Rough figures, taken from calculations and perturbed at random.

The short answer is that the approximate DFT (r2SCAN) ΔEm ([0 0 1] direction) for diffusion of interstitial zirconium in SiO2 (P3221, α-quartz, charge state +2, unpaired electrons: 2) is about 0.53 eV.
In the case of F migration by the vacancy mechanism in HfO2 (Pca21, polar orthorhombic, on O's site, paired with a vacancy of O, charge +3) (remark: The guest and the vacancy have formal charges of one sign, so they may repel, and be kept together only by the definition), the upper limit of the migration energy for three-dimensional diffusion from approximate DFT (r2SCAN) is 0.76 eV.
If approximate DFT (r2SCAN) is used for a nitrogen dopant on an oxygen site paired with a hafnium dopant on an aluminum site in alpha-Al2O3, the resulting lowest total energy found for defects 3.56 Å apart minus that of the nearest pair in the 0 charge state is about 0.31 eV.
Going by approximate hybrid DFT (HSE06), the E(0/-) - E_VBM for a magnesium dopant on a zinc site paired with a silver dopant on a zinc site in wurtzite ZnO should be about 0.98 eV.
Result for F-43m InAs(110) on Pm-3m CsPbCl3(100), approximate r2SCAN+rVV10 with HSE06 band edges level, VBM of InAs relative to CsPbCl3: 0.55 eV.
[approximate HSE06 + spin-orbit coupling] The CBM of In0.625Ga0.375As0.4375Sb0.5625 relative to In0.9375Al0.0625As for the InAlAs (In fraction 0.9375)–In0.625Ga0.375As0.4375Sb0.5625 heterointerface, pseudomorphic on InAs(001) is about 0.08 eV.
Turning to a tin dopant on a hafnium site paired with a barium dopant on a hafnium site in monoclinic HfO2 (remark: some electrons of Ba_Hf–Sn_Hf(-4) may be the host's own; the host may rearrange around Ba_Hf–Sn_Hf(-4)), the approximate hybrid DFT (HSE06) binding energy of the complex (EF at the CBM, positive means attraction) amounts to -0.7 eV.
With approximate DFT (r2SCAN), the ideal work of separation with unrelaxed surfaces for Al3Ta on amorphous ZrO2 (remark: a learned potential made the glass) is 2.8 J/m2.
For Hg0.375Cd0.0625Mg0.5625S/Hg0.0625Cd0.9375S0.75Se0.25 on InP(001), the approximate HSE06 + spin-orbit coupling VBM of Hg0.375Cd0.0625Mg0.5625S relative to Hg0.0625Cd0.9375S0.75Se0.25 is about -0.29 eV.
The table lists the approximate r2SCAN (Ansatz, on a learned potential's structure, coarse mesh) per-defect segregation energy for a (10-11) grain boundary in Ru with interstitial O at site 2 as -1.48 eV.
The entry for a crystalline Hf3Mo gate on a-Al2O3 (remark: a learned potential made the glass) records the approximate DFT (r2SCAN) ideal work of separation with unrelaxed surfaces as about 4.25 J/m2.
Note on VPt2 on Si(110) (remark: this method failed its lab check): hole barrier height with approximate r2SCAN with HSE06 band edges is about 0.7 eV.
